## KCsS (Pnma)
ML-r2SCAN+rVV10 shifted to the HSE06 gap results
direct absorption at 589 nm: 0.0 per μm

## Fe4B6O13 (Cc)
ML-r2SCAN+U+rVV10 results
net magnetic moment: 0.000 μB/atom

## AgAs5 (P-62m)
ML-DFT-r2SCAN results
formation energy with spin-orbit coupling: 0.15 eV/atom

## Al2Rh3Ti (P4/nmm)
ML-DFT-r2SCAN results
mean interband ε2 from 800 to 2500 nm: 27.0

## ZnPt5Mg4 (P4/mmm)
ML-DFT-r2SCAN results
least unscreened plasma energy over polarisations: 6.42 eV

## Pb7Bi4Te13 (P-1), at 300 K
ML-r2SCAN+rVV10 results
frequency below which heat is carried (50%): 19.0 cm-1

## Sn2Se2Te (Cmc21)
ML-r2SCAN+rVV10 results
formation energy with spin-orbit coupling: -0.29 eV/atom

## amorphous nickel-boron-nitrogen (5 at.% Ni, 56 at.% B and 39 at.% N)
ML-DFT-r2SCAN results
remark: a learned potential made the glass
mean coordination: 5.1